Source of all values: a machine-learned model estimating the named method's output, not calculations or measurements. Some random noise has been added.

For the 1NN complex of the O_i defect with a single Si vacancy in SiGe (F-43m), the neutral-pair binding energy (positive when the pair is more stable than its separate neutral parts) at the estimated HSE06 level of theory is 1.39 eV.
For the binding energy for a complex of interstitial Na and Se occupying one Si site at nearest-neighbour separation in SiGe, ordered as zinc blende (the real alloy is random) (remark: all defects neutral), the estimated HSE06 value is 0.2 eV.
Estimated HSE06 pair stabilization energy (energy saved by combining two neutral defects into a neutral complex) for Si containing substitutional P and the Fe interstitial as nearest neighbours: 0.27 eV.
The estimated HSE06 data give the neutral-state binding energy for a single Ru interstitial directly beside interstitial Ag in Ge (Fd-3m) as 0.7 eV.
Our estimated HSE06 estimate of the binding energy (energy released when two neutral defects form a neutral pair) for the first-neighbour pair formed by an extra Ta atom between lattice sites and Re on the Ge sublattice in germanium is 2.37 eV.
In this work, the interstitial detachment energy (cost of moving the added interstitial far from the cluster, all species neutral) for interstitial Al bound to the B4V cluster in germanium at the estimated HSE06 level is 5.3 eV.
